Approximate values: calculated results with some random noise added.

The short answer is that the approximate r²SCAN interface segregation energy with respect to a bulk-like site in In0.5Ga0.5As for bismuth substituted for arsenic at the interface of In0.5Al0.5As grown on In0.5Ga0.5As(001) (1.44 x 10^14 cm^-2) is -0.03 eV.
Property: lowest energy found relative to the nearest-neighbour configuration for defects 2.99 Å apart in charge state +2; system: Mg on B's site next to a vacancy of N in BN (F-43m); approximate r²SCAN value: 2.12 eV.
The approximate r2SCAN with HSE06 band edges prediction for the p-type SBH of Ru2Si/Si (111), with Cl segregation (remark: this method failed its lab check) is 0.77 eV.
[approximate r2SCAN+rVV10 with HSE06 band edges] The ΔEv (CuAlSe2 relative to ZrGeTe4) for the tetragonal CuAlSe2 (110)/orthorhombic ZrGeTe4 (010) heterojunction is -1.0 eV.
Approximate HSE | the Ti–Mg complex (Ti_Hf–Mg_Hf) in m-HfO2 | binding energy (neutral defects, positive if bound) | about 0.22 eV
Property: p-type SBH; system: Im-3m Mo(110) on P21/m ZrS3(001) (remark: this method failed a lab check: a barrier's change between two metals on one substrate); approximate r2SCAN+rVV10 with HSE06 band edges value: 1.30 eV.
For the tetragonal Pb2ZrTiO6 (110) [perovskite (100)]/tetragonal InGaP2 (001) [zincblende (100)] heterojunction, the approximate r2SCAN+rVV10 with HSE06 band edges ΔEv (Pb2ZrTiO6 relative to InGaP2) is about 0.21 eV.
